These calculated values have been blurred a little, so none is exact

approximate r2SCAN run on hcp Co, N_{i} migration finished: (0 0 1) in-plane migration barrier = 1.93 eV